Rough figures, taken from calculations and perturbed at random.

Based on approximate HSE, the migration barrier (in all three dimensions) for interstitial Na (Na_i) diffusion in diamond-cubic Si (Fd-3m, 1+ charge state) is estimated at 1.71 eV.
The migration barrier (in all three dimensions) for V_Mo-mediated Ni_Mo diffusion in bcc Mo (Im-3m), according to approximate r²SCAN, is 1.08 eV.
Based on approximate r²SCAN, the migration barrier (within the (0 0 1) plane) for interstitial Fe (Fe_i) diffusion in rhombohedral FOY (R-3m, 1+ charge state, unpaired electrons: 3) is estimated at 2.6 eV.
Approximate r²SCAN migration barrier (in all three dimensions) for interstitial Ag (Ag_i) diffusion in cuprite Cu2O (Pn-3m, 1+ charge state) (remark: The lowest form's or the saddle's largest moves, in the smaller cell and then in HSE06, add up to over 0.8 Å, so HSE06's value is less sure): 0.58 eV.
Property: migration barrier (along [0 0 1]); system: Fe migration by the interstitial mechanism in HfO2 (Pca21, polar orthorhombic, charge +3, unpaired electrons: 1) (remark: If the spin changes on the way, to 5 unpaired electrons, the barrier in r2SCAN could be as low as 2.20 eV; If the spin changes on the way, to 5 unpaired electrons, the barrier in HSE06 could be as low as 2.04 eV; If the spin changes on the way, to 3 unpaired electrons, the barrier in r2SCAN in the smaller cell could be as low as 2.30 eV); approximate r²SCAN value: about 3.5 eV.
Approximate r²SCAN predicts the migration barrier (in all three dimensions) for F migration by the interstitial mechanism in Nb (Im-3m, bcc) to be 0.04 eV.
If you need the migration barrier (in all three dimensions) for V_Ca-mediated Na_Ca diffusion in fluorite-type CaF2 (Fm-3m, 3- charge state) (remark: The guest and the vacancy have formal charges of one sign, so they may repel, and be kept together only by the definition), approximate HSE gives 1.64 eV.
Entry for Ga migration by the interstitial mechanism in ZrSiO4 (I41/amd, zircon-type, charge +3): approximate HSE migration barrier (along [0 0 1]) = 0.64 eV.
The migration barrier (in all three dimensions) obtained with approximate r²SCAN for interstitial Ge (Ge_i) diffusion in 3C-CSi (F-43m, neutral charge state) is 1.37 eV.
Based on approximate HSE, the migration barrier (within the (0 0 1) plane) for interstitial Cu (Cu_i) diffusion in hexagonal La2O3 (P-3m1, 2+ charge state, unpaired electrons: 1) (remark: The lowest form's or the saddle's largest moves, in the smaller cell and then in HSE06, add up to over 0.8 Å, so HSE06's value is less sure) is estimated at about 0.24 eV.
Within approximate r²SCAN, the migration barrier (in all three dimensions) for V_Al-mediated Mg_Al diffusion in fcc Al (Fm-3m) comes to about 1.02 eV.
